film of ScRh on 6H-SiC(000-1) / ML-r2SCAN with HSE06 band edges (remark: this method failed a lab check) / Φ_Bn 1.6 eV
film of Ag3Sb on ZnO(10-10) / ML-r2SCAN with HSE06 band edges (remark: this method failed a lab check) / Φ_Bn 0.2 eV
film of ScNi2Ga on F-terminated diamond(111) / ML-r2SCAN with HSE06 band edges (remark: this method failed a lab check) / Φ_Bn 0.5 eV
film of ZrRu2 on c-BN(001) / ML-r2SCAN with HSE06 band edges (remark: this method failed a lab check) / Φ_Bn 3.6 eV
film of AuSb2 on AlSb(001) / ML-r2SCAN with HSE06 band edges (remark: this method failed a lab check) / Φ_Bn 1.0 eV
film of VIr on β-Ga2O3(100) / ML-r2SCAN with HSE06 band edges (remark: this method failed a lab check) / Φ_Bn 0.4 eV
film of HfSi2 on GaN(000-1) / ML-r2SCAN with HSE06 band edges (remark: this method failed a lab check) / Φ_Bn 0.9 eV
film of ScZn on BAs(001) / ML-r2SCAN with HSE06 band edges (remark: this method failed a lab check) / Φ_Bn 0.9 eV
film of TiC on β-Ga2O3(100) / ML-r2SCAN with HSE06 band edges (remark: this method failed a lab check) / Φ_Bn 0.0 eV
Ni2Ga3 on c-BN(001) / ML-r2SCAN with HSE06 band edges (remark: this method failed a lab check) / Φ_Bn 3.2 eV
film of Be5Au on BAs(001) / ML-r2SCAN with HSE06 band edges (remark: this method failed a lab check) / Φ_Bn 1.3 eV
film of NbIr on ZnSe(001) / ML-r2SCAN with HSE06 band edges (remark: this method failed a lab check) / Φ_Bn 1.2 eV
Nb3Pt on Ge(110) / ML-r2SCAN with HSE06 band edges (remark: this method failed a lab check) / Φ_Bn 0.5 eV
film of La5Si3 on c-BN(001) / ML-r2SCAN with HSE06 band edges (remark: this method failed a lab check) / Φ_Bn 3.4 eV
film of ZrNi2Si2 on CdZnTe2(110) / ML-r2SCAN with HSE06 band edges (remark: this method failed a lab check) / Φ_Bn 0.6 eV
film of ZrGe on InAlAs2(001) / ML-r2SCAN with HSE06 band edges (remark: this method failed a lab check) / Φ_Bn 0.5 eV
YB2 on F-terminated diamond(110) / ML-r2SCAN with HSE06 band edges (remark: this method failed a lab check) / Φ_Bn 1.1 eV
Zr2Ga on GaN(0001) / ML-r2SCAN with HSE06 band edges (remark: this method failed a lab check) / Φ_Bn 0.6 eV
film of Yb3Ge5 on CdZnTe2(001) / ML-r2SCAN with HSE06 band edges (remark: this method failed a lab check) / Φ_Bn 0.2 eV
film of Eu on 3C-SiC(100) / ML-r2SCAN with HSE06 band edges (remark: this method failed a lab check) / Φ_Bn 0.5 eV
BaSi6 on 4H-SiC(000-1) / ML-r2SCAN with HSE06 band edges (remark: this method failed a lab check) / Φ_Bn 1.6 eV
Hf5Ge3 on GaN(0001) / ML-r2SCAN with HSE06 band edges (remark: this method failed a lab check) / Φ_Bn 0.4 eV
film of TaMoN on Si(110), with H segregation / ML-r2SCAN with HSE06 band edges (remark: this method failed a lab check) / Φ_Bn 0.5 eV
film of W5Si3 on β-Ga2O3(-201) / ML-r2SCAN with HSE06 band edges (remark: this method failed a lab check) / Φ_Bn 0.1 eV